Learned estimates of DFT results for known or invented materials (not first-principles results)

[ML-r2SCAN+rVV10 with HSE06 band edges] antifluorite-type Li2O(111) covered by Cr(110): n-type Schottky barrier = 4.99 eV
[ML-r2SCAN+rVV10 with HSE06 band edges] β-NaFeO2-type LiGaO2(010) covered by Rh(001): n-type Schottky barrier = 1.86 eV
[ML-r2SCAN+rVV10 with HSE06 band edges] ZrO2(−111) (baddeleyite type) covered by Al3Sc(111): n-type Schottky barrier = 1.15 eV
[ML-r2SCAN+rVV10 with HSE06 band edges] CuAu(101) on Hf-ended SrHfO3(010) (orthorhombic perovskite structure): n-type Schottky barrier = 2.83 eV
[ML-r2SCAN+rVV10 with HSE06 band edges] olivine-type Mg2SiO4(100) covered by Mg(0001): n-type Schottky barrier = 2.28 eV
[ML-r2SCAN+rVV10 with HSE06 band edges] lithium niobate-type LiNbO3(11−20) covered by Ta(110): n-type Schottky barrier = 0.77 eV
[ML-r2SCAN+rVV10 with HSE06 band edges] paratellurite-type TeO2(101) covered by Ni(001): n-type Schottky barrier = 1.82 eV
[ML-r2SCAN+rVV10 with HSE06 band edges] ilmenite-type MgTiO3(10−14) covered by Ag(001): n-type Schottky barrier = 1.08 eV
[ML-r2SCAN+rVV10 with HSE06 band edges] rhombohedral perovskite-type LaAlO3(11−20) covered by Al(111): n-type Schottky barrier = 1.04 eV
[ML-r2SCAN+rVV10 with HSE06 band edges] berlinite-type GaPO4(01−12) covered by Zn(0001): n-type Schottky barrier = 2.13 eV
[ML-r2SCAN+rVV10 with HSE06 band edges] Ni(111) on SrF2(110) (fluorite structure): n-type Schottky barrier = 3.96 eV
[ML-r2SCAN+rVV10 with HSE06 band edges] Ga2O3(01−12) (corundum type) covered by Rh(001): n-type Schottky barrier = 1.62 eV
[ML-r2SCAN+rVV10 with HSE06 band edges] Sr-terminated orthorhombic perovskite-type SrSnO3(010) covered by Cu(001): n-type Schottky barrier = 0.47 eV
[ML-r2SCAN+rVV10 with HSE06 band edges] Ru(0001) on La-ended La2SiO5(010) (X1 oxyorthosilicate structure): n-type Schottky barrier = 2.50 eV
[ML-r2SCAN+rVV10 with HSE06 band edges] rock salt-type CaO(110) covered by Tl(0001): n-type Schottky barrier = 2.03 eV
[ML-r2SCAN+rVV10 with HSE06 band edges] ZrO2(001) (baddeleyite type) covered by Sn(100): n-type Schottky barrier = 1.15 eV
[ML-r2SCAN+rVV10 with HSE06 band edges] Pt(001) on TiO2-ended BaTiO3(001) (cubic perovskite structure): n-type Schottky barrier = 0.52 eV
[ML-r2SCAN+rVV10 with HSE06 band edges] spinel-type ZnAl2O4(001) covered by Cu(001): n-type Schottky barrier = 2.42 eV
[ML-r2SCAN+rVV10 with HSE06 band edges] SiO2(0001) (quartz type) covered by Ti(0001): n-type Schottky barrier = 2.12 eV
[ML-r2SCAN+rVV10 with HSE06 band edges] delafossite-type CuAlO2(01−12) covered by Sr(111): n-type Schottky barrier = 0.98 eV
[ML-r2SCAN+rVV10 with HSE06 band edges] Sn-terminated orthorhombic perovskite-type CaSnO3(010) covered by Pb(111): n-type Schottky barrier = 1.20 eV
[ML-r2SCAN+rVV10 with HSE06 band edges] Mg(0001) on NaTaO3(120) (orthorhombic perovskite structure): n-type Schottky barrier = -0.29 eV
[ML-r2SCAN+rVV10 with HSE06 band edges] zinc blende-type BAs(110) covered by Tl(0001): n-type Schottky barrier = 1.47 eV
[ML-r2SCAN+rVV10 with HSE06 band edges] fluorite-type BaF2(111) covered by Ni(001): n-type Schottky barrier = 3.23 eV
[ML-r2SCAN+rVV10 with HSE06 band edges] Sn(100) on In2O3(0001) (corundum structure): n-type Schottky barrier = -0.49 eV
[ML-r2SCAN+rVV10 with HSE06 band edges] scheelite-type CaWO4(001) covered by Mg(0001): n-type Schottky barrier = 0.65 eV
[ML-r2SCAN+rVV10 with HSE06 band edges] Fe(110) on BN(0001) (layered boron nitride structure): n-type Schottky barrier = 2.75 eV
[ML-r2SCAN+rVV10 with HSE06 band edges] Ca-terminated orthorhombic perovskite-type CaZrO3(010) covered by Ni(111): n-type Schottky barrier = 2.15 eV
[ML-r2SCAN+rVV10 with HSE06 band edges] orthorhombic perovskite-type LaInO3(001) covered by Pd(111): n-type Schottky barrier = 2.10 eV
[ML-r2SCAN+rVV10 with HSE06 band edges] Sb(0001) on KBr(110) (rock salt structure): n-type Schottky barrier = 3.03 eV
[ML-r2SCAN+rVV10 with HSE06 band edges] ZrO2(001) (tetragonal zirconia type) covered by Zr(0001): n-type Schottky barrier = 0.95 eV
[ML-r2SCAN+rVV10 with HSE06 band edges] fluorite-type PbF2(110) covered by Na(110): n-type Schottky barrier = 1.25 eV